Machine-learning estimates, not calculations

## P6/mmm LaZn5(0001) on Fm-3m Mg2Si(111)
estimated r2SCAN+rVV10 results
remark: this method failed a lab check: work of separation
interfacial work of separation: 1.3 J/m^2